Rough figures, taken from calculations and perturbed at random

[approximate HSE06] monoclinic HfO2 (space group P21/c), W on Hf's site next to interstitial O (remark: the host may rearrange around W_Hf–O_i(-3)): binding energy E_b for (W_Hf-Oᵢ)′′′ formed from W_Hf′ + Oᵢ′′ (positive = bound) = 0.05 eV
[approximate HSE06] bromellite (beryllium oxide), complex of F replacing O and F replacing O (remark: F_O–F_O(-4) may not be converged; the host may rearrange around F_O–F_O(-4); some electrons of F_O(-3) may be the host's own): binding energy E_b for n-type limit, E_F = E_c (positive = bound) = -0.37 eV